Output of a DFT surrogate for possibly hypothetical materials (not simulated directly)

an ML model of a learned potential predicts that amorphous Mg–Si–O–N (21.4 at.% Mg, 20.6 at.% Si, 48.7 at.% O and 9.3 at.% N) has a specific mass of 2.73 g/cm^3.
an ML model of a learned potential predicts that amorphous Si18Se74Ga8 has a specific mass of 3.64 g/cm^3.
an ML model of a learned potential gives amorphous Sb17Si14Ga9Se60 a specific mass of 4.29 g/cm^3.
an ML model of a learned potential predicts that amorphous SbTeSeS (atomic ratio Sb:Te:Se:S = 16:44:4:36) has a specific mass of 4.84 g/cm^3.
an ML model of a learned potential predicts that amorphous GeSbSe (atomic ratio Ge:Sb:Se = 20:6:74) has a specific mass of 4.15 g/cm^3.
an ML model of a learned potential predicts that amorphous Y33Ta31Mg19Si17 oxide has a specific mass of 5.50 g/cm^3.
an ML model of a learned potential predicts that amorphous Ta86Y14 oxynitride with 12% N has a specific mass of 6.09 g/cm^3.
an ML model of a learned potential predicts that amorphous Si–Ta–Al–O–N (16.6 at.% Si, 10.7 at.% Ta, 9.6 at.% Al, 41.1 at.% O and 22.1 at.% N) has a specific mass of 4.52 g/cm^3.
an ML model of a learned potential gives amorphous GeSiAsSe (atomic ratio Ge:Si:As:Se = 8:16:34:42) a specific mass of 3.82 g/cm^3.
an ML model of a learned potential gives amorphous SiSbTeSe (atomic ratio Si:Sb:Te:Se = 13:29:42:16) a specific mass of 5.02 g/cm^3.
an ML model of a learned potential gives amorphous Si18As28Se54 a specific mass of 3.59 g/cm^3.
an ML model of a learned potential gives amorphous GeTeSe (atomic ratio Ge:Te:Se = 5:73:22) a specific mass of 5.43 g/cm^3.
an ML model of a learned potential predicts that amorphous SiAsTeSe (atomic ratio Si:As:Te:Se = 29:24:16:31) has a specific mass of 3.78 g/cm^3.
an ML model of a learned potential gives amorphous As87Ta13 oxide a specific mass of 4.11 g/cm^3.
an ML model of a learned potential predicts that amorphous SiSbTeS (atomic ratio Si:Sb:Te:S = 9:19:11:61) has a specific mass of 3.43 g/cm^3.
an ML model of a learned potential gives amorphous Si–Al–O–N (24.9 at.% Si, 13.4 at.% Al, 45.7 at.% O and 16.1 at.% N) a specific mass of 2.65 g/cm^3.
an ML model of a learned potential gives amorphous GeAsSeS (atomic ratio Ge:As:Se:S = 18:18:5:59) a specific mass of 2.78 g/cm^3.
an ML model of a learned potential gives amorphous AsSeS (atomic ratio As:Se:S = 28:8:64) a specific mass of 2.86 g/cm^3.
an ML model of a learned potential predicts that amorphous Ti–Ge–Ta–Sc–O–N (20.9 at.% Ti, 9.9 at.% Ge, 3.3 at.% Ta, 2.6 at.% Sc, 42.4 at.% O and 20.9 at.% N) has a specific mass of 4.76 g/cm^3.
an ML model of a learned potential predicts that amorphous SiAsS (atomic ratio Si:As:S = 5:24:71) has a specific mass of 2.49 g/cm^3.
an ML model of a learned potential predicts that amorphous GeSbTe (atomic ratio Ge:Sb:Te = 22:21:57) has a specific mass of 5.81 g/cm^3.
an ML model of a learned potential predicts that amorphous Si–Sc–O–N (29.2 at.% Si, 7.3 at.% Sc, 52.1 at.% O and 11.4 at.% N) has a specific mass of 2.63 g/cm^3.
an ML model of a learned potential predicts that amorphous Ta52Ge48 oxide has a specific mass of 5.08 g/cm^3.
an ML model of a learned potential predicts that amorphous Si–La–Al–O–N (26.5 at.% Si, 5.7 at.% La, 3.6 at.% Al, 58.4 at.% O and 5.8 at.% N) has a specific mass of 3.06 g/cm^3.